Calculated results with some random noise added

According to approximate HSE06, Ge on Zr's site next to N on O's site in monoclinic ZrO2 has a stabilization energy of the pair in Ge_Zr(0) + N_O(-1) → Ge_Zr–N_O(-1) of 0.19 eV. According to approximate HSE06, Al substituting for Si as a nearest neighbour of a vacancy left by a missing Si atom in diamond cubic Si (Fd-3m) has a complex binding energy, Al_Si(-1) + v_Si(0) → Al_Si–v_Si(-1) of 1.42 eV.